Estimated by a model fitted to DFT

| compound | symmetry | system | method | remark | result |
|---|---|---|---|---|---|
| hexagonal La₂O₃ | P3̄m1, trigonal | complex of carbon incorporated on the lanthanum sublattice and strontium incorporated on the lanthanum sublattice (C_La–Sr_La) | ML-DFT-HSE06 | - | binding energy (positive if they attract) (between neutral defects) 4.68 eV |
| m-HfO₂ | - | complex of chromium at an interstitial site and nitrogen at an interstitial site (Crᵢ–Nᵢ) | ML-DFT-HSE06 | shallow levels aren't counted | transition level above valence band (+7/+6) 0.27 eV |
| GaAs | - | complex of copper incorporated on the gallium sublattice and rhenium incorporated on the gallium sublattice (Cu_Ga–Re_Ga) | surrogate DFT-HSE06 | - | binding energy (positive if they attract) (between neutral defects) 1.32 eV |
| ordered Hf₀.₅Zr₀.₅O₂ | Pc, monoclinic | complex of zinc incorporated on the hafnium sublattice and carbon at an interstitial site (Zn_Hf–Cᵢ), ordered alloy structure | ML-estimated DFT-HSE06 | shallow levels aren't counted | transition level above valence band (0/-1) 3.64 eV |